Read every value below as a machine-learned estimate of what the stated method would give, not as a calculation or measurement. Some random noise has been added.

With the surrogate r2SCAN functional, the minimum segregation energy (interface minus semiconductor interior, at the most favourable site) for Ge substituting for Si at the interface that Si(001) forms with CuS2 (remark: an idealized interface) works out to -0.1 eV.
Our surrogate r2SCAN estimate of the segregation energy per atom (most stable interface position minus a position inside the semiconductor) for the TiPt3/Si(001) interface with the Mo interstitial (remark: an idealized interface) is -1.6 eV.
Entry for an extra Ta atom between lattice sites at the interface of Ge(110) with an overlayer of LaRh2 (remark: an idealized interface): surrogate r2SCAN solute segregation energy (energy with the dopant at its preferred interface site less that with it in the semiconductor) = -2.5 eV.
Surrogate r2SCAN puts the segregation energy for As substituting for Si at the Cr/Si(001) interface (remark: an idealized interface) at 0.0 eV.
Next is Be on the Si sublattice at the interface that SiGe(110) forms with Li (bcc) (remark: an idealized interface), where surrogate r2SCAN puts the interface segregation energy (lowest-energy interface site minus semiconductor bulk site) at -1.2 eV.
The surrogate r2SCAN segregation energy per atom (most stable interface position minus a position inside the semiconductor) for B substituting for Si in the interfacial region of V3B2 (relaxed from COD 1510850)/SiGe(001) (remark: an idealized interface) is -1.61 eV.
Using surrogate r2SCAN, we find that the segregation energy (dopant energy at the best interface site minus that inside the semiconductor) for Y3Si5 on Ge(111) with In occupying one Ge site at the interface (remark: an idealized interface) is -0.11 eV.
We consider the As-on-Si substitution at the boundary between Si(001) and a film of Ta2B (relaxed from COD 1511330) (remark: an idealized interface), for which the surrogate r2SCAN minimum segregation energy (interface minus semiconductor interior, at the most favourable site) is -0.48 eV.
The surrogate r2SCAN data give the segregation energy (minimum dopant energy over interface sites minus its energy within the semiconductor) for a single O interstitial at the boundary between Si(001) and a film of Nb (remark: an idealized interface) as -0.3 eV.
Our surrogate r2SCAN estimate of the segregation energy (best interface site versus semiconductor bulk, negative values favour pile-up) for a substitutional Sb atom at the plane of contact between amorphous ScTaO4 and SiGe(001) (remark: an idealized interface; a learned potential made the glass) is -1.1 eV.
The surrogate r2SCAN functional places the best-site segregation energy for vanadium at an interstitial site at the boundary between SiGe(001) and a film of ZrIr3 (relaxed from COD 1523584) (remark: an idealized interface) at -2.3 eV.
In the case of interstitial Nb at the interface that Si(111) forms with Pt2Si (remark: an idealized interface), the dopant segregation energy (best interface site relative to the semiconductor interior, negative if the interface is preferred) from surrogate r2SCAN is about -1.9 eV.
Estimated dopant segregation energy (best interface site relative to the semiconductor interior, negative if the interface is preferred) for an interstitial Li atom sitting between the Na film and the Si(110) surface (remark: an idealized interface) (surrogate r2SCAN): -0.7 eV.
Applied to Be at a site normally held by Si at the boundary between Si(110) and a film of YZn3 (relaxed from COD 2106397) (remark: an idealized interface), surrogate r2SCAN gives the segregation energy (dopant energy at the best interface site minus that inside the semiconductor) as -1.5 eV.
